Estimated by a model fitted to DFT

crystal & theory & remark & interface separation energy [J/m2] \\
\hline
P-3m1 ZrTe2(0001) on P42/mnm MgSb2O6(001) & estimated r2SCAN+rVV10 & this method failed a lab check: work of separation & 0.4 \\
hexagonal zinc(0001) grown on orthorhombic yttrium orthoaluminate (110) & estimated r2SCAN+rVV10 & this method failed a lab check: work of separation & 0.83 \\